Surrogate-model predictions

## m-HfO2, Nb_Hf-Ta_Hf complex
ML-predicted HSE06 results
remark: shallow levels aren't counted
-1/-2 charge-state transition energy above the VBM: 5.38 eV

## SiGe, ordered as zinc blende (the real alloy is random), nearest-neighbor pair of W substituting for Ge and As on the Si site
ML-HSE06 results
remark: shallow levels aren't counted
+1/0 level relative to the VBM: 0.94 eV

## h-BN (space group P63/mmc), complex of a Ge_B substitution and a V_N vacancy
ML-HSE06 results
binding energy associated with Ge_B(-1) + v_N(-1) → Ge_B–v_N(-2): 3.23 eV

## rutile GeO2, substitutional Be on the Ge site with substitutional La on the Ge site as its nearest neighbour
ML-estimated HSE06 results
remark: shallow levels aren't counted
energy of the -2/-3 transition above the valence band top: 2.36 eV

## monoclinic ZrO2, nearest-neighbor pair of the Zr vacancy and substitutional S on the O sublattice
ML-predicted HSE06 results
remark: shallow levels aren't counted
+2/-2 thermodynamic level (from VBM): 2.53 eV

## wurtzite GaN, Ge_Ga-Hf_Ga complex
ML-estimated HSE06 results
binding energy in the neutral charge state: -0.43 eV

## hafnon, HfSiO4, F on O's site next to interstitial Cu
ML-predicted HSE06 results
binding energy of the neutral pair: 3.31 eV

## molybdenite (MoS2) (space group P63/mmc), interstitial Mn with the F-on-S substitution as its nearest neighbour
surrogate HSE06 results
remark: shallow levels aren't counted
position of the +2/+1 level above the VBM: 0.34 eV